About these data: all values are estimated by a machine-learned model of the named method and are neither calculated nor measured. Some random noise has been added.

For reference, the ML-estimated r²SCAN segregation energy (energy change on moving the dopant from inside the semiconductor to its most stable interface site) for the scandium interstitial placed at the PdGa₅-on-Si(110) interface (remark: an idealized interface) is about -2.05 eV.
Next is boron occupying one Si site in the interfacial region of GdSi₂ (ThSi2 type)/Si(110) (remark: an idealized interface), where ML-estimated r²SCAN puts the energy of segregation (dopant at the optimal interface site minus dopant in the semiconductor) at -1.1 eV.
The ML-estimated r²SCAN value of the dopant segregation energy (positive if the dopant prefers the semiconductor interior to every interface site) for interstitial scandium at the interface of Ge(110) with an overlayer of La (fcc) (remark: an idealized interface) is about -3.3 eV.
For the boron interstitial at the interface of Co on SiGe(110) (remark: an idealized interface), the interfacial segregation energy at the ML-estimated r²SCAN level of theory is -4.2 eV.
